At the ML-r2SCAN+rVV10 with HSE06 band edges level, Tl(0001) bonded to B-type pentoxide-structured Ta2O5(111) shows an electron barrier of 0.78 eV.
At the ML-r2SCAN level, (Lu,Ti)O_x-inserted amorphous SiO2/HfO2 (inserted cations: 50% Lu, 50% Ti) (remark: a learned potential made the glass; this method failed a lab check; the HfO2 is largely crystalline) shows a threshold shift of -0.091 V.
According to ML-r2SCAN+rVV10, amorphous P48Si39In13 oxide (remark: a learned potential made the glass) has a Young's modulus of 57 GPa.
According to ML-HSE06, TlPO4·H2O in P-1, triclinic has an electronic permittivity of 3.10.
At the ML model of a dielectric-dependent hybrid+SOC level, Ba0.5Pb0.5SnO3/La0.5Y0.5Ga0.25Sc0.75O3 on SrSn0.75Ti0.25O3(001) (remark: this method failed a lab check) shows a hole barrier from the first layer into the second of 0.01 eV.
At the ML-r2SCAN level, GaAlS2(210) surface in Pna21, orthorhombic shows an ionization potential of 5.89 eV.
According to ML-r2SCAN+rVV10, NbOF3 (niobium oxytrifluoride) in Pc, monoclinic (remark: without LO-TO splitting) has a highest zone-center phonon frequency of 951 cm⁻¹.
At the ML model of a dielectric-dependent hybrid+SOC level, La0.5Y0.5Al0.5Ga0.5O3/PbTiO3 on NdGaO3(001) (remark: this method failed a lab check) shows a hole barrier from the first layer into the second of -1.47 eV.
According to ML-HSE06, K2SrPuU2Ni3O18 in Imm2 has a predicted band gap of 1.64 eV.
According to ML-r2SCAN, Zr2TiN4 in R-3m has a formation energy of -1.65 eV per atom.
At the ML model of an optimally tuned hybrid with spin-orbit coupling level, CdAlSbSe in R3m, rhombohedral shows a predicted band gap of 1.36 eV.
At the ML-r2SCAN level, GdY3Au4Cl6F18 in P1 shows a shear modulus of 13.8 GPa.